Reminder to self: ML-estimated forbidden gap of TaH3OF6 = 7.07 eV.

Reminder to self: ML-estimated forbidden gap of La5Bi2S9Cl3 = 2.01 eV.